Neural-network predictions for materials that may not exist

[ML-r²SCAN] PbLuInS3 (space group Cmcm): formation energy = -1.3 eV per atom
[ML-r²SCAN+rVV10 with HSE06 band edges] Ir (001) on BaO (110): electron barrier = 1.0 eV
[ML-r²SCAN+rVV10] fcc Pt (111) on γ-AgI (100) (remark: this method failed a lab check): work of separation = 1.3 J/m²
[ML-r²SCAN] BaLaPd4 (space group C2/c): formation energy = -0.7 eV per atom
[ML-r²SCAN] Pb3SiO5 (space group I4/mcm), (101) surface, from the bulk band edges: ionization potential = 5.5 eV
[ML-RPBE] RbPd2P2 (space group C2/c), (21-1) surface plane: adsorption energy of H by RPBE = -0.1 eV
[ML-r²SCAN] Ca2RuAuN (space group P-3m1): bulk modulus = 88 GPa
[ML-r²SCAN+rVV10] a-Hf56Sb44 (remark: a learned potential made the glass): density = 10.9 g/cm³
[ML-r²SCAN+rVV10] 2L-CrTe (remark: this method failed a lab check): work of separation = 0.41 J/m²
[ML-HSE06 on a learned potential's paths] La5Mo2O12 (space group C2), lanthanum vacancy diffusion, ion charge: 3, path: the easiest: migration barrier = 2.3 eV
[ML-r²SCAN+rVV10 with HSE06 band edges] InAlTe3 (space group Cmc21), nickel at the indium position (Ni_In) (remark: further charges may be stable): transition level above valence band (+1/0) = 0.0 eV
[ML-DD-RSH-CAM] scandium orthoarsenate (space group Cmcm), native arsenic interstitial (As_i) (remark: further charges may be stable): transition level above valence band (0/-1) = 5.8 eV
[ML-r²SCAN+rVV10 with HSE06 band edges] rhombohedral In6WO12 (0001) with a cubic SnF3 (110) overlayer: valence offset (film less substrate) = 0.8 eV
[ML-r²SCAN+U] InNi2O2(PO4) (space group Pnma): predicted band gap = 2.8 eV
[ML-r²SCAN] Zn11Ag7Rh6 (space group Fddd): plasma frequency = 4.4 eV
[ML-r²SCAN+rVV10] Ba3PdAs4 (space group Immm): plasma frequency = 1.2 eV